Approximate values from a learned model for materials that may not exist

Calculations on tetragonal Sc4MgAg5 [#123] with ML-r2SCAN yield a mean interband ε″ (800–2500 nm) of 20.9.

With ML-r2SCAN, we obtain for tetragonal Rh2AuSn8 [#123] a mean interband ε″ (800–2500 nm) of 59.8.

Calculations on YCu2Hf2 [I4/mmm] with ML-r2SCAN yield a mean interband ε″ (800–2500 nm) of 33.6.

Calculations on hexagonal Ru3Ge5 [#190] with ML-r2SCAN yield a mean interband ε″ (800–2500 nm) of 19.4.

Calculations on orthorhombic WRh2Cu [#59] with ML-r2SCAN yield a mean interband ε″ (800–2500 nm) of 38.7.

Calculations on tetragonal La4Co6B2I3 [#137] with ML-r2SCAN yield a mean interband ε″ (800–2500 nm) of 17.4.

With ML-r2SCAN, we obtain for rhombohedral Ba2HfZr3Au2 [#166] a mean interband ε″ (800–2500 nm) of 33.5.

Calculations on cubic Ba2FePd5Pt2 [#225] with ML-r2SCAN yield a mean interband ε″ (800–2500 nm) of 29.7.